Machine-learning estimates, not calculations

rutile TiO2 (P42/mnm), Na on Ti's site next to Te on O's site
functional: estimated HSE06
remark: shallow levels aren't counted
transition level for +4/+3 relative to the VBM: 0.56 eV

wurtzite AlN, nearest-neighbor pair of a Ta_Al substitution and Ta substituting for Al
functional: ML-HSE06
binding energy associated with Ta_Al(-2) + Ta_Al(0) → Ta_Al–Ta_Al(-2): 1.77 eV

zinc-blende InP, nearest-neighbor pair of an Y_In substitution and a C_P substitution
functional: estimated HSE06
binding energy of the 0 complex: 0.15 eV

A-La2O3, C on La's site next to N on O's site
functional: ML-estimated HSE06
remark: shallow levels aren't counted
energy of the +6/+5 transition above the valence band top: 1.24 eV

SnO (P4/nmm), I migration by the vacancy mechanism, tetragonal, on O's site, paired with a vacancy of O, charge +3
functional: ML-estimated r2SCAN
migration barrier: 1.71 eV

zinc-blende SiGe (F-43m), Mg-on-Si substitution adjacent to an interstitial F atom, an ordered alloy
functional: surrogate HSE06
binding energy (attraction positive) for Mg_Si(-2) + F_i(+1) → Mg_Si–F_i(-1): 1.15 eV

CaF2 (Fm-3m), migration of interstitial tin, fluorite-type, charge 0
functional: estimated r2SCAN
hopping barrier for long-range diffusion: 0.82 eV

α-Al2O3, C_Al-Li_Al pair
functional: ML-predicted HSE06
remark: shallow levels aren't counted
transition level for +2/+1 relative to the VBM: 0.48 eV

bulk 2H-MoS2, Br on S's site next to Re on Mo's site
functional: estimated HSE06
binding energy (positive if they attract) (Br_S(+1) + Re_Mo(+1) → Br_S–Re_Mo(+2)): -0.63 eV

C-type Y2O3, I_O-Cu_i pair
functional: ML-HSE06
binding energy evaluated at mid-gap: 0.14 eV

3C-SiC, S_C-S_C pair
functional: surrogate HSE06
binding energy (positive if they attract) (S_C(+2) + S_C(+2) → S_C–S_C(+4)): -1.85 eV

InGaZnO4 (P2/m), B occupying one Ga site in the first coordination shell of Si at a site normally held by In, an ordered alloy
functional: ML-HSE06
remark: shallow levels aren't counted
+2/+1 ionization level above the VBM: 0.18 eV

monoclinic ZrO2, nearest-neighbour configuration of Na at an interstitial site and the Te-on-O substitution
functional: surrogate HSE06
complex binding energy for total charge -1: 0.7 eV

β-Ga2O3 (C2/m), complex of sulfur on the oxygen site and a Sc_Ga substitution
functional: ML-estimated HSE06
complex binding energy with E_F at mid-gap: -0.31 eV

In0.5Ga0.5As, with In and Ga in alternate (001) planes (the real alloy is mostly random), Se on As moving with a neighbouring V_As carrying total charge 0
functional: surrogate r2SCAN
long-range migration barrier: 2.54 eV

monoclinic HfO2 (P21/c), nearest-neighbour configuration of a single Re atom replacing Hf and interstitial Cu
functional: surrogate HSE06
pair binding energy (Re_Hf(+2) + Cu_i(+1) → Re_Hf–Cu_i(+3)): -0.04 eV

HfZrO4 (Pc), Zn occupying one Hf site with the Zn_Zr substitutional defect as its nearest neighbour, an ordered alloy
functional: ML-estimated HSE06
remark: shallow levels aren't counted
ε(-2/-4) referenced to the valence band edge: 1.77 eV

silicon, complex of Bi replacing a Si atom and interstitial Na
functional: estimated HSE06
fixed-charge binding energy for Bi_Si(0) + Na_i(+1) → Bi_Si–Na_i(+1): -0.02 eV

YOF (R-3m), vacancy-mediated Mn diffusion, rhombohedral, on Y's site, paired with a vacancy of Y, charge +1
functional: estimated r2SCAN
hopping barrier for long-range diffusion: 3.36 eV

α-quartz SiO2, Br_O-Sn_Si complex
functional: ML-predicted HSE06
binding energy for E_F pinned at the conduction band's bottom: 0.25 eV

BeO (P63mc), interstitial Au, q = -1, wurtzite
functional: surrogate HSE06
migration barrier: 0.97 eV

α-quartz GeO2, Be on Ge's site next to Hf on Ge's site
functional: estimated HSE06
binding energy (attraction positive) for Be_Ge(-1) + Hf_Ge(0) → Be_Ge–Hf_Ge(-1): 0.56 eV

bixbyite Sc2O3, Cd interstitial in the +2 charge state
functional: surrogate r2SCAN
rate-limiting migration barrier: 1.33 eV

zinc-blende GaAs (F-43m), complex of Ge substituting for Ga and Sb replacing a Ga atom
functional: ML-HSE06
complex binding energy for total charge +3: -0.57 eV